Machine-learning estimates, not calculations

P42/mnm CoGa3(111) on P63/mmc Mo2GaC(0001) by ML-r2SCAN+rVV10 → work of separation 4.2 J/m²
cubic Pd3Sn(100) on a tetragonal TiAlN2(001) [rock salt (100)] substrate by ML-r2SCAN+rVV10 → work of separation 3.3 J/m²
rutile ruthenium dioxide (100) on a hexagonal Ti2GaC(10-10) substrate by ML-r2SCAN+rVV10 → work of separation 2.8 J/m²
Cmcm TaB(111) on Cmcm YGe(111) by ML-r2SCAN+rVV10 → work of separation 3.4 J/m²
P63/mmc AlTi4N3(0001) on I-42m Zr3GeO8(001) by ML-r2SCAN+rVV10 (remark: this method failed a lab check: work of separation) → work of separation 4.2 J/m²
fcc platinum(100) on a cubic TmAu(100) substrate by ML-r2SCAN+rVV10 → work of separation 5.2 J/m²
hexagonal Ta4AlC3(0001) on a tetragonal dimolybdenum boride (211) substrate by ML-r2SCAN+rVV10 → work of separation 5.5 J/m²
cubic cobalt disilicide (111) on a cubic boron phosphide (110) substrate by ML-r2SCAN+rVV10 (remark: this method failed a lab check: work of separation) → work of separation 2.2 J/m²